rhombohedral CaLaGaSi [R3] by ML-DFT (r2SCAN) → Young's modulus 79 GPa
orthorhombic WPdPt2 [Pmmn] by ML-DFT (r2SCAN) → Young's modulus 300 GPa
trigonal TiTe2 [P-3m1] by ML-DFT (r2SCAN) → Young's modulus 45 GPa
orthorhombic Mg4Cu5Au [Amm2] by ML-DFT (PBEsol) → Young's modulus 91 GPa